# Output of a DFT surrogate for possibly hypothetical materials (not simulated directly)

A (311) slab of Pt-Ta compound PtTa3 [Fm-3m] was studied in ML-DFT-r2SCAN, where its surface energy equals 2.67 J/m2.
Within ML-r2SCAN+rVV10, a VN(100) contact to single-layer MoSi2N4 is found to have a unrelaxed work of separation of 0.44 J/m².
Within ML-DFT-r2SCAN, Ti2Ni9Pt [P4/mmm] is found to have a shear modulus of 99 GPa.
Within ML-DFT-HSE06, YTa3O6 [P6322] is found to have a static dielectric constant of 12.2.
Zr16PbC8Te7 [P-6m2] was studied in ML-DFT-r2SCAN, where its shear modulus equals 90 GPa.
Within ML-DFT-r2SCAN, the (10-14) surface of Tl8Ge5O14 [R-3c] is found to have an ionization energy of 5.28 eV.
Within ML-DFT-r2SCAN, the HfN/InGaP2(110) contact is found to have an interface energy of 1.26 J/m².
Ba2NCl(0001) surface [R-3m] was studied in ML-DFT-r2SCAN, where its surface energy equals 0.48 J/m2.
C24H24N2O2 [P-1] was studied in an ML model of an optimally tuned hybrid with spin-orbit coupling, where its predicted band gap equals 4.64 eV.
SbScSe3 [C2/m] was studied in ML-DFT-r2SCAN, where its mean electron effective mass equals 0.50 m_e.
Within ML-HSE06 with spin-orbit coupling where it matters, averaged at 300 K, over all directions, SrP2O4 [P1] is found to have a mean hole mass in HSE06 of 2.56 mₑ.
TiB2 on 6H-SiC(0001) was studied in ML-DFT-r2SCAN, where its interface energy equals 1.50 J/m².